Estimates, from a fitted model

Columns: ML-estimated bandgap [eV]; ML-estimated Debye temperature θ_D [kelvin]
Cs$_{2}$Li$_{0.99}$K$_{0.01}$ScCl$_{6}$ (R-3m): 5.95 210
SrBeCdAs2: 1.25 295
NaO$_{21}$Sc$_{11}$Si$_{2}$: 5.84 642
Tl2ZnGeS4: 2.38 185
BrH$_{2}$HoO$_{5}$: 4.82 315
potassium manganese bismuth selenide (KMnBi$_{3}$Se$_{7}$): 0.68 163
Sr$_{2}$Zn$_{0.96}$Mg$_{0.04}$O$_{2}$Cl$_{2}$: 3.72 328
copper indium tin sulfide (Cu$_{2}$In$_{2}$SnS$_{6}$): 1.32 261
iron cobalt oxide (FeCoO$_{3}$): 1.49 579
KZn4In5Te12: 1.50 165
BeP$_{2}$Si: 2.02 657
K5Cu2As3S9 (Pnma): 1.96 226
As$_{3}$In$_{3}$Ir: 0.51 227
Pb0.997Te0.1Se0.9: 0.19 171
K2SnAs2Se0.08S5.92 (P-3): 1.84 212
Er(AlS2)3: 3.05 341
barium lanthanum iron oxide (Ba$_{0.1}$La$_{0.9}$FeO$_{2.833}$): 2.27 462
platinum mercury sulfide (Pt$_{0.43}$Hg$_{0.57}$S): 1.41 147
MoSe$_{1.9}$S$_{0.1}$: 1.52 259
Cs$_{2}$GeSe$_{3}$: 2.35 123
Cl$_{15}$CsFeTe$_{2}$Zr: 2.45 160
calcium neodymium manganese sulfide (CaNd$_{6}$Mn$_{3}$S$_{13}$): 1.95 289
Rb2PtI5Br: 1.30 112
RuSe0.2S1.8: 1.28 518
TmScV2O8: 3.51 461
Bi10Ge3Se9O24: 2.37 240
NaInSe3: 2.03 169
KGaP2S7: 3.19 228
SrHfFe2WO8: 1.66 393
AgBr$_{6}$IInTl$_{3}$: 2.70 112
cadmium calcium oxide (Cd$_{0.3}$Ca$_{0.7}$O): 4.14 512
Bi$_{2}$GeNb$_{2}$O$_{9}$: 3.27 356